formula, symmetry, system, method, frequency at 90% cumulative lattice thermal conductivity [cm^-1]
NiGeSe₂, P1, at 300 K, ML-r2SCAN+U, 105